Surrogate-model predictions

[ML-estimated r2SCAN+rVV10] Pt2Ge3 (100) (Pnma)/CaCl2 (010) (Pnnm) interface (remark: this method failed a lab check: work of separation): interfacial work of separation = 0.6 J/m^2